hexagonal Ba2PaN3 (#190), (10-12) surface plane by ML-r²SCAN -> VBM depth below vacuum 1.86 eV
4H-SiC with an a-Ga0.6Er0.4O1.09N0.27 overlayer by ML-r2SCAN with hybrid band edges (remark: a learned potential made the glass; this method failed a lab check; 4f levels left out) -> ΔEc (Ga0.6Er0.4O1.09N0.27 relative to 4H-SiC) -0.56 eV
Al0.1875Ga0.8125As0.0625P0.9375/gallium arsenide heterojunction, (001) orientation, at the in-plane lattice constant of Al0.25Ga0.75P by ML-HSE06+SOC (remark: this method failed a lab check) -> ΔEc (GaAs relative to Al0.1875Ga0.8125As0.0625P0.9375) 0.02 eV
non-crystalline S-Zr (4 at.% Zr, balance S) by ML-r²SCAN (remark: a learned potential made the glass) -> εs 5.16
non-crystalline Ge-Te-Se (44 at.% Te and 8 at.% Se, balance Ge) by ML-r2SCAN with HSE06's shift (remark: a learned potential made the glass; this method failed a lab check) -> estimated Tauc gap 0.39 eV
Ba4Mn2S7 (Cmce) by ML-r2SCAN+U and HSE06 -> low-frequency dielectric constant 14.3
non-crystalline S-Sb-Ge (14 at.% Sb and 11 at.% Ge, balance S) by ML-HSE06 (remark: a learned potential made the glass) -> estimated bandgap without tail states 2.54 eV
orthorhombic ordered KI0.25Br0.75 (#65) by ML-r2SCAN+rVV10 -> CBM effective mass 0.38 m₀
monoclinic K6La2O (#15), (111) surface plane by ML-r2SCAN+rVV10 -> surface energy 0.18 J/m²
solid solution of manganese in copper at a temperature of 800 K by ML-r²SCAN -> ΔG_seg (bulk → GB) -0.23 eV
rhombohedral Nd4Ti3O12 (#148), N atom occupying an O lattice site (NO) by ML-HSE06 (remark: further charges may be stable; 4f levels left out) -> ε(0/−) − Ev 1.73 eV
1L-SnS2 contacted by palladium ditelluride by ML-r2SCAN+rVV10 -> unrelaxed work of separation W_sep 0.24 J/m²
orthorhombic Zn2GaO2N (#36) by ML-r2SCAN+rVV10 (remark: without LO-TO splitting) -> ω_max(Γ) 698 1/cm
cubic PbRh2O4 (#227) by ML-r2SCAN+U and HSE06 -> electronic contribution to the dielectric constant 7.07
cubic aluminum (#225), dilute solid solution of arsenic by ML-r²SCAN -> solution enthalpy referenced to the pure solute element 0.78 eV
tetragonal AgCuCdSiS4 (#82), Ho atom occupying a Cd lattice site (HoCd) by ML-HSE06 (remark: further charges may be stable; 4f levels left out) -> ε(+/0) − Ev 2.07 eV